{"compound": "BeAl15Fe8Co8 intermetallic", "space_group": "Cmmm", "method": "ML-r2SCAN meta-GGA", "bulk elastic modulus [GPa]": 153}
{"compound": "potassium copper oxide K7Cu3O8", "space_group": "P-1", "method": "ML-r2SCAN meta-GGA", "predicted VBM–CBM gap [eV]": 1.05}